* non-crystalline Ga₂₂.₈Sc₂₀.₂O₄₁.₆N₁₅.₄: ML-HSE06 (remark: a learned potential made the glass) estimated gap with tail states 3.62 eV